Bi₂NiSc₃Zr₃ in P6̄2m, hexagonal was studied in ML-DFT (r2SCAN), where its rms band velocity at the Fermi level equals 2.5 ×10⁵ m/s.